# Approximate values from a learned model for materials that may not exist (not simulated directly)

Within ML-HSE, Si2Se3 [P21, no. 4] is found to have a predicted band gap of 2.81 eV.
Within ML-r²SCAN, Cs2MgZrMo5O19 [P21212] is found to have an electron effective mass of 4.4 mₑ.
Within an ML model of the study of adsorption in HSE06+D4 (starting from r2SCAN's structures), a (10-11) slab of HfGa2 [P6/mmm, no. 191] is found to have an OH adsorption energy (HSE06+D4) of -1.32 eV.
A scandium interstitial (Sc_i) in ScTeSe [C2/m, no. 12] was studied in ML-r2SCAN+rVV10 with HSE06 band edges (remark: further charges may be stable), where its (+/0) defect level above the top of the valence band equals 0.64 eV.
LaPtAuSi2 [P4/nmm, no. 129] was studied in ML-r²SCAN, where its elastic shear modulus equals 62 GPa.
Within ML-r²SCAN, a-Zr37C46N17 (mass density 2.736 g cm⁻³) (remark: a learned potential made the glass) is found to have a zero-frequency dielectric constant of 18.4.
1L-MoSSe (S side down) in contact with Ir(111) was studied in ML-r2SCAN+rVV10 with HSE06 band edges (remark: this method failed a lab check), where its φ_Bn equals 0.71 eV.
SrSnO3/YLuO3 on Sr0.5Pb0.5HfO3(001) was studied in an ML model of a dielectric-dependent hybrid + spin-orbit coupling (remark: this method failed a lab check), where its CBO (YLuO3 − SrSnO3) equals 3.26 eV.
Within ML-r²SCAN, TbSrGeSiH2 [Amm2, no. 38] is found to have a bulk resistivity at room temperature of 33.0 uOhm cm.
Ca4Mg3ZrAg3Rh [P4/mmm, no. 123] was studied in ML-r²SCAN, where its bare plasma frequency ω_pl equals 3.51 eV.
A (100) slab of NdVO3 [Pnma, no. 62] was studied in ML-r2SCAN+U+rVV10, where its E_surf equals 1.69 J/m2.
Within ML-r²SCAN, Lu3Pd3Sb4 [I-43d, no. 220] (remark: without LO-TO splitting) is found to have a highest-frequency Γ mode without LO–TO splitting of 187 1/cm.